Estimates, from a fitted model

# ML-estimated thermal conductivity κ [W/(m K)]; ML-estimated highest optical phonon frequency [cm⁻¹]; ML-estimated bulk modulus [GPa]; ML-estimated formation enthalpy [eV/atom]; ML-estimated characteristic Debye temperature [K]
SrSiP₂ | 5.6 510 61 -0.9 330
Nb(FeP)₂ | 13.8 500 203 -0.72 513
NdAlTeO₆ | 5.7 750 149 -2.7 494
SrBa₂As₂ (strontium barium arsenide) (#164) | 1.33 150 30.1 -1.2 180
OsSb₁.₂₇Te₀.₇₃ (#129) | 5.4 260 120 -0.15 288
Cr₅O₈ (chromium oxide) | 15.3 680 236 -2.4 726
MgSnP₂ (magnesium tin phosphide) | 7.8 370 63 -0.42 346
Nd₄SiTe₄ | 0.95 240 49.9 -1.5 212
Li₀.₆Cu₀.₁₅Ag₀.₂InTe₂ | 1.19 300 30.5 -0.54 177
Zr₀.₉₄Hf₀.₀₆Se₀.₉ (zirconium hafnium selenide) | 3.79 250 113 -1.4 338
BiLiTe₂ (bismuth lithium telluride) | 0.70 200 30.4 -0.54 175
La0.2Ba0.8VO3 (Pm-3m) | 4.60 680 157 -3.0 487
CaDy₂S₄ (calcium dysprosium sulfide) | 1.98 330 71 -2.4 287
BaEu₃ZrP₃O₁₅ | 2.90 1100 106 -3.3 415
Cr₃Ag₃CS₈ | 0.83 850 56 -0.48 243
Mg2NiTe3 (P-3m1) | 1.59 270 43.4 -0.70 219